{"compound": "PbSb2O6(10-11) (P-31m) with a Cu2GeTe3(121) (Imm2) overlayer", "method": "ML-r²SCAN+rVV10 with HSE06 band edges", "remark": "this method failed a lab check", "n-type SBH [eV]": 0.96}
{"compound": "AlN(10-10) (P63mc) with a ThGe(100) (Fm-3m) overlayer, fit 2", "method": "ML-r²SCAN+rVV10 with HSE06 band edges", "remark": "this method failed a lab check", "n-type SBH [eV]": 2.65}
{"compound": "Pnma Cr3C(010) on P63/mmc YSF(0001)", "method": "ML-r²SCAN+rVV10 with HSE06 band edges", "remark": "this method failed a lab check", "n-type SBH [eV]": 0.74}
{"compound": "I4/mmm Pt2Si(101) on R3m KBrO3(11-20)", "method": "ML-r²SCAN+rVV10 with HSE06 band edges", "remark": "this method failed a lab check", "n-type SBH [eV]": 1.58}
{"compound": "AlIn3As4(010) (Cm) [wurtzite (11-20)] with a LiPd(10-10) (P-6m2) overlayer", "method": "ML-r²SCAN+rVV10 with HSE06 band edges", "remark": "this method failed a lab check", "n-type SBH [eV]": 0.11}
{"compound": "Bi2Te3(0001) (R-3m) with a LaSn3(110) (Pm-3m) overlayer", "method": "ML-r²SCAN+rVV10 with HSE06 band edges", "remark": "this method failed a lab check", "n-type SBH [eV]": -0.88}
{"compound": "SrAgP(10-10) (P63/mmc) with a PdTe(10-10) (P63/mmc) overlayer, fit 2", "method": "ML-r²SCAN+rVV10 with HSE06 band edges", "remark": "this method failed a lab check", "n-type SBH [eV]": 1.14}
{"compound": "MgO(100) (Fm-3m) with a CaAg(111) (Cmcm) overlayer, fit 2", "method": "ML-r²SCAN+rVV10 with HSE06 band edges", "remark": "this method failed a lab check", "n-type SBH [eV]": 2.40}